Rough figures, taken from calculations and perturbed at random.

The approximate hybrid DFT (HSE06) functional places the E(-/3-) - E_VBM for Si on Sc's site next to a vacancy of O in cubic Sc2O3 (Ia-3) at about 5.1 eV.
For the E(-/2-) - E_VBM of a pair made of a Sn substitutional and a single vacancy in diamond cubic elemental silicon, approximate DFT (r2SCAN) yields about 0.28 eV.
For the E(+/0) - E_VBM for Si on C's site next to a vacancy of C in 4H-SiC (P63mc) (remark: Si_C–v_C can rearrange into a lower defect), the approximate hybrid DFT (HSE06) value is about 1.41 eV.
[approximate hybrid DFT (HSE06)] The E(+/0) - E_VBM for a pair made of Hf substituting for In and Li substituting for Zn in InGaZnO4 (indium gallium zinc oxide) (P2/m, an ordered alloy) is about 0.27 eV.
Here the E(7+/5+) - E_VBM for Ge on Zr's site next to N on O's site in monoclinic ZrO2 (P21/c) (remark: the host may rearrange around Ge_Zr–N_O(+7); Ge_Zr–N_O(+7) may not be converged; Ge_Zr–N_O(+5) has rearranged away from the named sites) is given by approximate DFT (r2SCAN) as -0.02 eV.
For the E(-/2-) - E_VBM of Cd on Ga's site next to a vacancy of P in zinc-blende GaP (F-43m), approximate DFT (r2SCAN) yields 1.29 eV.
In approximate hybrid DFT (HSE06), the E(0/-) - E_VBM associated with a pair made of F substituting for O and Zn substituting for Sn in rutile stannic oxide (P42/mnm) is about 1.0 eV.
For a pair made of N substituting for O and Na at an interstitial site in quartz (silicon dioxide) (P3221), approximate hybrid DFT (HSE06) gives the E(+/0) - E_VBM as 2.9 eV.
We report the approximate PBE0 E(2+/+) - E_VBM for Cu at an interstitial site in monoclinic hafnium dioxide (P21/c) as 3.19 eV.
The table lists the approximate PBE0 E(+/0) - E_VBM for Ga on Hf's site in HfZrO4 (Pc, an ordered alloy) (remark: the host may rearrange around Ga_Hf(+1)) as 1.34 eV.
[approximate hybrid DFT (HSE06)] The E(+/-) - E_VBM for a pair made of an O monovacancy and H at an interstitial site in MgO (magnesia) (Fm-3m) (remark: the atom fills the vacancy; at or just beyond a band edge in HSE06) is 6.38 eV.
The short answer is that the approximate DFT (r2SCAN) E(2+/+) - E_VBM for a pair made of Al substituting for Ge and N substituting for O in quartz-type germanium oxide (remark: Al_Ge–N_O(+2) has rearranged away from the named sites; the host may rearrange around Al_Ge–N_O(+2)) is about 0.58 eV.
[approximate PBE0] The E(0/2-) - E_VBM for an O interstitial in bixbyite indium sesquioxide is 2.8 eV.
In the approximate PBE0 description of a pair made of an O monovacancy and an Y monovacancy in cubic yttrium(III) oxide (remark: the host may rearrange around v_O–v_Y(+3); the host may rearrange around v_O–v_Y(+2)), the E(3+/2+) - E_VBM is 1.0 eV.
Checked the approximate DFT (r2SCAN) E(+/0) - E_VBM for a pair made of an O monovacancy and an O monovacancy in ZrSiO4 (zirconium orthosilicate) (I41/amd) and got about 3.78 eV.
